Calculated results with some random noise added

With approximate HSE06, we obtain for In at a site normally held by Ga immediately neighbouring Ti on the Ga sublattice in beta-Ga2O3 a binding energy (Fermi level at mid-gap) of -0.12 eV.

Calculations on the Al-on-Ga substitution with C substituting for N as its nearest neighbour in wurtzite GaN (space group P63mc) with approximate HSE06 (remark: the host may rearrange around C_N(+3)) yield a binding energy (positive if they attract) (Fermi level at the valence band's top) of -0.31 eV.

Calculations on a nearest-neighbor pair of substitutional strontium on the hafnium sublattice and a scandium atom occupying a hafnium site in HfO2 (space group Pca21) with approximate HSE06 (remark: the host may rearrange around Sc_Hf–Sr_Hf(+2); the host may rearrange around Sc_Hf(+1); the host may rearrange around Sr_Hf(+2)) yield a binding energy for E_F pinned at the host's own trapped hole's level of 0.73 eV.

Calculations on the 1NN complex of Si occupying one Al site with the Ca_Al substitutional defect in wurtzite AlN with approximate HSE06 yield a neutral complex dissociation energy of 5.38 eV.